Estimated by a model fitted to DFT

formula & functional & work of separation [J/m²] \\
\hline
Pna21 ZnSiN2(010) on Pbca HfO2(001) & estimated r2SCAN+rVV10 & 3.39 \\
Ccce AuSn4(110) on Fm-3m TaN(100) & estimated r2SCAN+rVV10 & 1.09 \\
cubic CdSe (100)/half-Heusler YNiSb (100) & estimated r2SCAN+rVV10 & 1.64 \\
Cmc21 Gd3GaO6(110) on P-3m1 CaCd2Sb2(10-11) & estimated r2SCAN+rVV10 & 0.69 \\